Task: estimate the ML-r²SCAN+rVV10 result for BaCdSiSe4 (Fdd2).
Answer: hole mass 1.44 m_0

Task: estimate the ML-r2SCAN result for Ag₂B₂Se₅ (C2/c).
Answer: hole mass 0.89 m_0

Q: What does ML-r²SCAN+rVV10 give for InRb₃Se₆Y₂ (C2/m)?
A: The hole mass is 1.04 m_0.

Task: estimate the ML-r2SCAN result for B₂CrO₆ (Ibam).
Answer: hole mass 2.97 m_0

Q: What does ML-r²SCAN+U give for CaMnF6 (P-1)?
A: The hole mass is 10.3 m_0.

Q: What does ML-r²SCAN+rVV10 give for Mg3CdSe4 (P21/m)?
A: The hole mass is 1.09 m_0.

Task: estimate the ML-r²SCAN+rVV10 result for C8H8Cl4B4Mg (Cc).
Answer: hole mass 6.9 m_0

Task: estimate the ML-r2SCAN result for Ga₄InO₂₁Ta₃Ti₃ (P-1).
Answer: hole mass 3.8 m_0

Q: What does ML-r2SCAN give for Li8Si8S5O15 (Ccc2)?
A: The hole mass is 9.2 m_0.

Q: What does ML-r²SCAN+rVV10 give for TlAgCa2Br6 (R3)?
A: The hole mass is 3.6 m_0.

Q: What does ML-r²SCAN+rVV10 give for Tl2In3Br5 (C2/m)?
A: The hole mass is 0.39 m_0.

Task: estimate the ML-r²SCAN+rVV10 result for F₂H₁₁N₃STe₁₄ (P-1).
Answer: hole mass 1.21 m_0

Q: What does ML-r2SCAN give for Bi₃NO₇ (P6₃/mcm)?
A: The hole mass is 2.06 m_0.

Task: estimate the ML-r²SCAN+rVV10 result for C8H13I2NO (P21).
Answer: hole mass 5.1 m_0

Q: What does ML-r²SCAN+rVV10 give for CCs₂I₁₈Zr₇ (R-3)?
A: The hole mass is 4.7 m_0.

Task: estimate the ML-r2SCAN result for Na3AcBi2Se4S2 (P-1).
Answer: hole mass 0.97 m_0